Approximate values from a learned model for real and hypothetical materials

Formula; Space group; Case; Method; Result
Mg3BeZn2Si6P12; P-3; -; ML-r2SCAN; mean κ_lat at 300 K with no phonon–isotope scattering (r2SCAN phonon BTE) 12.0 W/m·K
Ca3O(CO4); I4/mcm; -; ML-r2SCAN; mean κ_lat at 300 K with no phonon–isotope scattering (r2SCAN phonon BTE) 2.33 W/m·K
Hg2Hf7O16; R-3; at 300 kelvin; ML-r2SCAN; kL (no isotope scattering) 3.05 W/m·K
ZnInAlS4; I-4; at 300 kelvin; ML-r2SCAN+rVV10; kL (no isotope scattering) 9.9 W/m·K
BaSrAl4O8; Imm2; at 300 kelvin; ML-r2SCAN; kL (no isotope scattering) 4.0 W/m·K
Cd2GeO4; Pnma; -; ML-r2SCAN; mean κ_lat at 300 K with no phonon–isotope scattering (r2SCAN phonon BTE) 4.1 W/m·K
CoB4O7; Cmcm; at 300 kelvin; ML-r2SCAN+U; kL (no isotope scattering) 23.4 W/m·K
Ba6La2Ag2Se9S; Cmcm; temperature: 300; ML-r2SCAN; mean κ_lat at 300 K with no phonon–isotope scattering (r2SCAN phonon BTE) 1.31 W/m·K